Machine-learning estimates, not calculations

crystal; method; remark; work of separation [J/m^2]
tetragonal Pd4Se(001)/cubic RbF(100); surrogate r²SCAN+rVV10; this method failed a lab check: work of separation; 0.6
fcc Rh(111)/cubic NbO(100); surrogate r²SCAN+rVV10; -; 5.1
cubic Nb3Pt(110)/hcp Tl(0001); surrogate r²SCAN+rVV10; -; 2.2
Pm-3m Ti3InN(110) on P-4m2 AlGaAs2(100) [zincblende (110)]; surrogate r²SCAN+rVV10; this method failed a lab check: work of separation; 2.9
R-3m Ti8C5(01-12) on I-42m Cu2HgSiTe4(001); surrogate r²SCAN+rVV10; this method failed a lab check: work of separation; 2
hexagonal Pt2Ge(10-11)/orthorhombic Cu3Sn(100); surrogate r²SCAN+rVV10; -; 2.5
tetragonal NbAs(101)/hexagonal MoC(10-10); surrogate r²SCAN+rVV10; -; 3.5
AgMg(110)/olivine-structured BeAl2O4(101) interface; surrogate r²SCAN+rVV10; this method failed a lab check: a work of adhesion's change between two substrates; 1.4
monoclinic PbTi3O7(100)/cubic CdSe(110); surrogate r²SCAN+rVV10; -; 0.4
cubic YZn(111)/cubic ZnGa2O4(100); surrogate r²SCAN+rVV10; this method failed a lab check: work of separation; 3.3
hexagonal WN(10-10)/orthorhombic PbZrO3(001); surrogate r²SCAN+rVV10; this method failed a lab check: work of separation; 1.9
P4/mmm CoPt(001) on P63mc AlN(10-10); surrogate r²SCAN+rVV10; this method failed a lab check: work of separation; 2.6